Estimates, from a fitted model

Students should remember that Nd5NiPb3 has an ML-estimated atomic volume of 28.5 Å³.
Students should remember that Mg3Al2Ge3O12 garnet has an ML-estimated C12 of 110 GPa.